These notes report only estimates from a machine-learned model of what the named methods would give, not calculations or measurements. Some random noise has been added.

Modelling Ag(001) in contact with Sr-ended orthorhombic perovskite-type SrHfO3(010) across an interface containing Cl at 0.56 monolayer coverage (remark: this method failed a lab check: a work of adhesion's change between two substrates) with surrogate r2SCAN+rVV10, one finds that the relaxed work of separation (impurity left on the energetically preferred surface) is 1.10 J/m2.
Turning to a layer of Be(0001) on a substrate of MoB2(10-14) (rhombohedral MoB2 structure) with Mn at a coverage of 0.44 ML sandwiched between them (remark: this method has passed no lab check, and failed one on pairs that react), the surrogate r2SCAN+rVV10 impurity-modified work of separation amounts to 5.0 J/m2.
The surrogate r2SCAN result for the relaxed adhesion energy (work per area to split the interface, minimized over which surface keeps the impurity) of In(101) on Ta-ended Ta2N(0001) (ε-Fe2N structure) with H impurities at 3.3e14 cm⁻² where the two meet (remark: not checked against measurements) is 2.3 J/m2.
System: the complex formed when the O_i defect joins a cluster of two S substituted next to a vacancy in Ge (Fd-3m) (remark: all defects neutral); functional: surrogate HSE06; interstitial-to-cluster binding energy: about 2.06 eV.
The table lists the surrogate r2SCAN+rVV10 relaxed interfacial work of separation for the interface between NiAl(110) and fluorite-type CoSi2(111) containing 0.44 ML of Cl (remark: this method has passed no lab check, and failed one on pairs that react) as 0.3 J/m².
Surrogate r2SCAN predicts the interfacial work of separation (both surfaces relaxed, impurity retained by the one that binds it more strongly) for the interface between Pd(001) and baddeleyite-type HfO2(111) containing 4.1 O atoms per square nanometre (remark: not checked against measurements) to be 0.8 J/m2.
For the Cl_Sb substitutional defect paired with the Ba_Ga substitutional defect at nearest-neighbour distance in GaSb, we find the surrogate HSE06 pair stabilization energy (energy saved by combining two neutral defects into a neutral complex) to be about 2.5 eV.
The predicted defect-defect binding energy for rhombohedral LaAlO3 with one N atom in an interstitial position sitting right next to Ni at an interstitial site (remark: all defects neutral), using surrogate HSE06, is 4.76 eV.
